Machine-learning estimates, not calculations

HfB12(111)/InSe(0001) [P-6m2] interface by surrogate r2SCAN+rVV10 (remark: this method failed a lab check: work of separation) -> work of separation W_sep 0.4 J m⁻²
ZrB2(11-20)/YNiBi(110) interface by surrogate r2SCAN+rVV10 (remark: this method failed a lab check: work of separation) -> work of separation W_sep 2.5 J m⁻²
V3Sn(100)/ZnP2(001) interface by surrogate r2SCAN+rVV10 (remark: this method failed a lab check: work of separation) -> work of separation W_sep 2.6 J m⁻²
Fm-3m Ag(111) on I4/mcm TlSe(211) by surrogate r2SCAN+rVV10 (remark: this method failed a lab check: work of separation) -> work of separation W_sep 1.2 J m⁻²
Mo(100)/BaB2Se6(001) interface by surrogate r2SCAN+rVV10 (remark: this method failed a lab check: work of separation) -> work of separation W_sep 2.8 J m⁻²
Fm-3m YH2(111) on P-4m2 InGaSb2(100) [zincblende (110)] by surrogate r2SCAN+rVV10 (remark: this method failed a lab check: work of separation) -> work of separation W_sep 1.2 J m⁻²
Zr(10-11)/HfB2(0001) interface by surrogate r2SCAN+rVV10 -> work of separation W_sep 6.6 J m⁻²
InNbO4(010)/Hf2N2S(01-11) interface by surrogate r2SCAN+rVV10 -> work of separation W_sep 1.3 J m⁻²
SnSe(100) [Pnma]/CaMg2Bi2(0001) interface by surrogate r2SCAN+rVV10 -> work of separation W_sep 0.6 J m⁻²
P4/mbm Ta3B2(100) on Fm-3m Ir2P(110) by surrogate r2SCAN+rVV10 -> work of separation W_sep 4.9 J m⁻²
Hf3AlN(001)/TaMoN(001) interface by surrogate r2SCAN+rVV10 -> work of separation W_sep 2.7 J m⁻²
TmIn3(100)/YH2(111) interface by surrogate r2SCAN+rVV10 -> work of separation W_sep 1.6 J m⁻²
Ag(100)/Mo2C(101) interface by surrogate r2SCAN+rVV10 -> work of separation W_sep 2.6 J m⁻²
Hf2S(0001)/Zr3Te(110) interface by surrogate r2SCAN+rVV10 -> work of separation W_sep 4.1 J m⁻²
Fm-3m Rh(111) on P4/nmm BaHI(001) by surrogate r2SCAN+rVV10 (remark: this method failed a lab check: work of separation) -> work of separation W_sep 0.9 J m⁻²
PtIn2(110)/Pt3Ge(112) interface by surrogate r2SCAN+rVV10 -> work of separation W_sep 2.5 J m⁻²
RuO2(110)/Ba2ZrO4(110) interface by surrogate r2SCAN+rVV10 (remark: this method failed a lab check: work of separation) -> work of separation W_sep 1.4 J m⁻²
InBi(001)/Co2B(110) interface by surrogate r2SCAN+rVV10 -> work of separation W_sep 2.7 J m⁻²
YMg(100)/Sb2Se3(100) interface by surrogate r2SCAN+rVV10 (remark: this method failed a lab check: work of separation) -> work of separation W_sep 3.6 J m⁻²
fcc Co(100)/Mo3Si(100) interface by surrogate r2SCAN+rVV10 -> work of separation W_sep 4.9 J m⁻²
triclinic HfZrO4(101) [baddeleyite (-101)]/AlF3(11-20) interface by surrogate r2SCAN+rVV10 -> work of separation W_sep 2 J m⁻²
Sc2C(01-11)/TaNi2(112) interface by surrogate r2SCAN+rVV10 -> work of separation W_sep 3.6 J m⁻²
I4/mcm Mo2B(101) on P4/nmm LaOF(101) by surrogate r2SCAN+rVV10 (remark: this method failed a lab check: work of separation) -> work of separation W_sep 1.5 J m⁻²
P6222 TaGe2(0001) on P63/mmc Os(0001) by surrogate r2SCAN+rVV10 -> work of separation W_sep 4.4 J m⁻²